# Values estimated by a neural network for known or invented materials (not calculations)

Ca3NiO5 (Pmm2) | ML-r²SCAN | modulus of rigidity (G) 58 GPa
ScMo11 (Cmmm) | ML-r²SCAN | modulus of rigidity (G) 110 GPa
Ga7Ni6Pt3O23 (P-1) | ML-r2SCAN+U | modulus of rigidity (G) 74 GPa
DyMgZr2Ni2 (F-43m) | ML-r²SCAN | modulus of rigidity (G) 37 GPa
LaGa3 (C2/m) | ML-r²SCAN | modulus of rigidity (G) 48 GPa
La3Mg4CoNi4Sn3 (Pm-3m) | ML-LDA | modulus of rigidity (G) 37 GPa
Ti3NbC2N2 (P4/mmm) | ML-r²SCAN | modulus of rigidity (G) 210 GPa
Fr6Na3GaSb4 (P63/mmc) | ML-r2SCAN+rVV10 | modulus of rigidity (G) 9 GPa